Estimated by a model fitted to DFT

Task: estimate the ML-predicted r2SCAN+rVV10 result for Fm-3m Ni(100) covered by Pm-3m TmIn3(110).
Answer: interfacial work of separation 2.99 J m-2

Task: estimate the ML-predicted r2SCAN+rVV10 result for R-3m Y2C(0001) covered by P4/mmm FePt(100).
Answer: interfacial work of separation 3.6 J m-2

Task: estimate the ML-predicted r2SCAN+rVV10 result for the Ce(111)/TiO2-terminated BaTiO3(001) (cubic perovskite structure) interface (remark: this method failed a lab check: a work of adhesion's change between two substrates).
Answer: interfacial work of separation 2.92 J m-2

Q: What does ML-predicted r2SCAN+rVV10 give for I4/mcm Mo2B(101) on I-42d AgAlTe2(110) (remark: this method failed a lab check: work of separation)?
A: The interfacial work of separation is 2.18 J m-2.

Q: What does ML-predicted r2SCAN+rVV10 give for I4mm BaSrTi2O6(100) [perovskite (110)] covered by Pm-3n Cr3Si(110) (remark: this method failed a lab check: work of separation)?
A: The interfacial work of separation is 2.33 J m-2.

Q: What does ML-predicted r2SCAN+rVV10 give for P-6m2 WC(11-20) covered by C2/c Ta6S(100)?
A: The interfacial work of separation is 4.22 J m-2.

Task: estimate the ML-predicted r2SCAN+rVV10 result for Fm-3m Ir(110) covered by Fm-3m ZrB12(110).
Answer: interfacial work of separation 5.15 J m-2

Task: estimate the ML-predicted r2SCAN+rVV10 result for P6/mmm NbAu2(11-20) covered by Pm-3m SrMg(100).
Answer: interfacial work of separation 2.77 J m-2

Task: estimate the ML-predicted r2SCAN+rVV10 result for Pnma PdGe(111) covered by Cmcm TiSi2(001).
Answer: interfacial work of separation 2.84 J m-2

Task: estimate the ML-predicted r2SCAN+rVV10 result for the Pt(001)/N-terminated Ta2N(0001) (ε-Fe2N structure) interface (remark: this method has passed no lab check, and failed one on pairs that react).
Answer: interfacial work of separation 2.8 J m-2

Task: estimate the ML-predicted r2SCAN+rVV10 result for P-62m Pd2Si(10-10) covered by Ibam Ti6Ge5(011).
Answer: interfacial work of separation 3.46 J m-2

Task: estimate the ML-predicted r2SCAN+rVV10 result for Fd-3m Lu2Ti2O7(110) on Cc Cu2SiS3(010).
Answer: interfacial work of separation 1.1 J m-2

Q: What does ML-predicted r2SCAN+rVV10 give for Fm-3m LiH(100) on Fd-3m ZnGa2O4(110)?
A: The interfacial work of separation is 0.98 J m-2.

Task: estimate the ML-predicted r2SCAN+rVV10 result for Fm-3m LaSb(100) on I-43d Cu15Si4(100).
Answer: interfacial work of separation 1.77 J m-2

Task: estimate the ML-predicted r2SCAN+rVV10 result for the CuAu(101)/O-terminated PtCoO2(0001) (delafossite structure) interface (remark: this method has passed no lab check, and failed one on pairs that react).
Answer: interfacial work of separation 2.64 J m-2

Task: estimate the ML-predicted r2SCAN+rVV10 result for P-6m2 NbN(10-11) covered by Fm-3m VH2(111).
Answer: interfacial work of separation 3.25 J m-2

Q: What does ML-predicted r2SCAN+rVV10 give for Pm-3m YPd3(110) covered by Pm-3m CoAl(100)?
A: The interfacial work of separation is 4.23 J m-2.

Q: What does ML-predicted r2SCAN+rVV10 give for Fm-3m Au(111) covered by Fm-3m PtSn2(110)?
A: The interfacial work of separation is 1.72 J m-2.

Task: estimate the ML-predicted r2SCAN+rVV10 result for In(101) on SiC(110) (zinc blende structure) (remark: this method failed its lab check).
Answer: interfacial work of separation 1.93 J m-2

Task: estimate the ML-predicted r2SCAN+rVV10 result for P-31m SrSb2O6(11-20) on R3m InSe(0001).
Answer: interfacial work of separation 0.31 J m-2

Q: What does ML-predicted r2SCAN+rVV10 give for Pm-3m CsCl(110) on P-4m2 InGaP2(100) [zincblende (110)]?
A: The interfacial work of separation is 0.42 J m-2.

Q: What does ML-predicted r2SCAN+rVV10 give for the Be(0001)/LiCl(001) (rock salt structure) interface (remark: this method failed a lab check: a work of adhesion's change between two substrates)?
A: The interfacial work of separation is 0.3 J m-2.

Task: estimate the ML-predicted r2SCAN+rVV10 result for Pnnm RuSb2(010) covered by P4_132 Mo3Al2C(100) (remark: this method failed a lab check: work of separation).
Answer: interfacial work of separation 2.44 J m-2

Q: What does ML-predicted r2SCAN+rVV10 give for F-43m AlAs(110) on P-43m Cu3NbS4(110)?
A: The interfacial work of separation is 0.94 J m-2.

Q: What does ML-predicted r2SCAN+rVV10 give for Fm-3m CaO(100) covered by Pm-3m FeRh(100) (remark: this method failed a lab check: work of separation)?
A: The interfacial work of separation is 1.93 J m-2.

Q: What does ML-predicted r2SCAN+rVV10 give for Pnma SrRuO3(010) on P4/nmm WO3(001) (remark: this method failed a lab check: work of separation)?
A: The interfacial work of separation is 1.17 J m-2.

Q: What does ML-predicted r2SCAN+rVV10 give for Fm-3m YN(100) covered by I-43d Cu15Si4(100) (remark: this method failed a lab check: work of separation)?
A: The interfacial work of separation is 1.94 J m-2.

Q: What does ML-predicted r2SCAN+rVV10 give for I4/mcm Mo5Si3(101) on R-3 ZnPtF6(01-12) (remark: this method failed a lab check: work of separation)?
A: The interfacial work of separation is 3.1 J m-2.

Q: What does ML-predicted r2SCAN+rVV10 give for the Sn(100)/BaSO4(100) (baryte structure) interface (remark: this method failed a lab check: a work of adhesion's change between two substrates)?
A: The interfacial work of separation is 0.37 J m-2.

Task: estimate the ML-predicted r2SCAN+rVV10 result for Fm-3m TiN(100) on I4/mmm Sr4P2O(110) (remark: this method failed a lab check: work of separation).
Answer: interfacial work of separation 0.5 J m-2

Q: What does ML-predicted r2SCAN+rVV10 give for I4/mmm Ba2ZrO4(001) covered by P4/mmm NbRu(101) (remark: this method failed a lab check: work of separation)?
A: The interfacial work of separation is 1.62 J m-2.

Q: What does ML-predicted r2SCAN+rVV10 give for P-43m Cu3VS4(110) covered by P6/mmm YGa2(11-20) (remark: this method failed a lab check: work of separation)?
A: The interfacial work of separation is 1.69 J m-2.